Ca5CuSc2 (Pbam); ML-r²SCAN; absorption cross section per unit volume of a small sphere in water from 400 to 700 nm: 47.7 μm²/μm³
trigonal Li2Sc4GaAg9Pd4 (P-3m1); ML-r²SCAN; absorption cross section per unit volume of a small sphere in water from 400 to 700 nm: 24.9 μm²/μm³
Zn3Pt12In (P4/mmm); ML-r²SCAN; absorption cross section per unit volume of a small sphere in water from 400 to 700 nm: 12.8 μm²/μm³
tetragonal Y2NiPd3Al4 (P-4m2); ML-r²SCAN; absorption cross section per unit volume of a small sphere in water from 400 to 700 nm: 31.6 μm²/μm³
hexagonal LaAl6Cr4Ge2 (P-6m2); ML-r²SCAN; absorption cross section per unit volume of a small sphere in water from 400 to 700 nm: 11.3 μm²/μm³
ZrCo10B4Mo (P-3m1); ML-r²SCAN; absorption cross section per unit volume of a small sphere in water from 400 to 700 nm: 12.3 μm²/μm³
La4ZnInN (Cmcm); ML-r²SCAN; absorption cross section per unit volume of a small sphere in water from 400 to 700 nm: 23.1 μm²/μm³
orthorhombic Ba3Gd4Hf6Zn14Cu3 (Pmma); ML-r²SCAN; absorption cross section per unit volume of a small sphere in water from 400 to 700 nm: 17.5 μm²/μm³
tetragonal PmAg4Al2 (I4/mmm); ML-r²SCAN; absorption cross section per unit volume of a small sphere in water from 400 to 700 nm: 15.7 μm²/μm³
orthorhombic Hf4WN5 (Immm); ML-r²SCAN; absorption cross section per unit volume of a small sphere in water from 400 to 700 nm: 27.2 μm²/μm³
RhPd2Hf2 (Cmc21); ML-r²SCAN; absorption cross section per unit volume of a small sphere in water from 400 to 700 nm: 13.2 μm²/μm³
orthorhombic Sr9LaRh8Au9 (Cmcm); ML-r²SCAN; absorption cross section per unit volume of a small sphere in water from 400 to 700 nm: 20.8 μm²/μm³
cubic SrCaMgPd (F-43m); ML-r²SCAN; absorption cross section per unit volume of a small sphere in water from 400 to 700 nm: 45.0 μm²/μm³
YIn2Rh4Zn (R-3m); ML-r²SCAN; absorption cross section per unit volume of a small sphere in water from 400 to 700 nm: 16.0 μm²/μm³
tetragonal Zr2CrNiRh2Al2 (P-4m2); ML-r²SCAN; absorption cross section per unit volume of a small sphere in water from 400 to 700 nm: 11.0 μm²/μm³
cubic YNi4Ga (F-43m); ML-r²SCAN; absorption cross section per unit volume of a small sphere in water from 400 to 700 nm: 18.3 μm²/μm³